The following values are all machine-learning estimates of the named functional's results, rather than calculations or measurements. Some random noise has been added.

The estimated HSE06 result for the binding energy (cost of moving the two defects far apart, all species neutral) of the 1NN complex of an extra B atom between lattice sites with an interstitial Cr atom in SiO2 (P3221) is 2.9 eV.
In the case of the nearest-neighbour configuration of As on the Si sublattice and Ba on the Si sublattice in β-Si3N4, the pair binding energy (energy of the isolated neutral defects minus that of the neutral pair) from estimated HSE06 is 4.7 eV.
We consider the S-on-O substitution and Br at a site normally held by O in adjacent positions in the InGaZnO4 (P2/m) lattice, for which the estimated HSE06 binding energy (drop in energy from two distant neutral defects to one neutral pair) is -0.6 eV.
The predicted binding energy (energy released when two neutral defects form a neutral pair) for the F_As substitutional defect with Zr on the In sublattice as its nearest neighbour in InGaAs2 (P-4m2), using estimated HSE06, is about 0.61 eV.
Our estimated HSE06 estimate of the binding energy (separated minus paired, all defects neutral) for the Nb_i defect directly beside P on the Sb sublattice in zinc-blende GaSb is 0.4 eV.
For a system consisting of the Cu-on-Sc substitution paired with Re substituting for Sc at nearest-neighbour distance in Sc2O3 (Ia-3) (remark: all defects neutral), the estimated HSE06 defect-defect binding energy is 1.7 eV.
Within the estimated HSE06 approximation, the pair binding energy (energy of the isolated neutral defects minus that of the neutral pair) for the nearest-neighbour configuration of the Cu-on-La substitution and the Cd_La substitutional defect in La2O3 (P-3m1) takes the value 0.2 eV.
For a system consisting of one Zr atom in an interstitial position and an extra Li atom between lattice sites in adjacent positions in the Si3N4 lattice, the estimated HSE06 pair stabilization energy (energy saved by combining two neutral defects into a neutral complex) is 0.91 eV.
We report the estimated HSE06 binding energy for a defect pair in BN (F-43m) with one Ta atom in place of a host B atom next to an interstitial Al atom (remark: all defects neutral) as about -0.12 eV.
Based on estimated HSE06, the pair binding strength (energy by which the neutral pair lies below its separate neutral constituents) for a pair of adjacent defects in bulk 2H-MoS2 comprising a single Mo vacancy and Na on the Mo sublattice is estimated at 0.8 eV.
The estimated HSE06 result for the pairing energy (isolated neutral defects minus neutral pair, positive if bound) of Cl occupying one O site adjacent to a single Ti interstitial in rutile TiO2 is -0.69 eV.
Note on zircon, ZrSiO4 with substitutional Cu on the Zr site sitting right next to interstitial Nb: neutral binding energy (referenced to the two isolated neutral defects, positive if pairing is favoured) with estimated HSE06 is about 8.3 eV.
Modelling a complex of a single Co adatom and one Mn atom adsorbed on the sheet at nearest-neighbour separation in monolayer WSe2 (remark: all defects neutral) with estimated HSE06, one finds that the binding energy is 3.0 eV.
For the first-neighbour pair formed by a single Al interstitial and Co at an interstitial site in Sc2O3, we find the estimated HSE06 binding energy (cost of moving the two defects far apart, all species neutral) to be 1.17 eV.
Based on estimated HSE06, the binding energy (energy released when two neutral defects form a neutral pair) for the nearest-neighbour configuration of substitutional Mg on the Si site and one Sb atom in place of a host O atom in SiO2 is estimated at 5.91 eV.
Result for the Sb_In substitutional defect in the first coordination shell of the Cr interstitial in InGaAs2 (P-4m2), estimated HSE06 level, binding energy (energy released when two neutral defects form a neutral pair): about 0.6 eV.
